Formula; Space group; Functional; Bulk resistivity at room temperature [μΩ cm]
intermetallic Pt27Cu5; I4/mmm; ML-PBEsol with spin–orbit coupling; 22.4